Compound  Symmetry  System  Functional  Result
Mg3HgTe4  P-43m  (100) surface  ML-r2SCAN  surface energy 0.42 J/m²
K₂Rb₂In₃FeI₈  P2/m  (001)-oriented surface  ML-r2SCAN+rVV10  ionization energy 4.73 eV
Cs₅TlF₆  C2/m  (010)-oriented surface, from the bulk band edges  ML-r2SCAN  ionization energy 4.97 eV
MnB₂W₄O₁₆  P2₁/c  -  ML-HSE06  electronic permittivity 3.93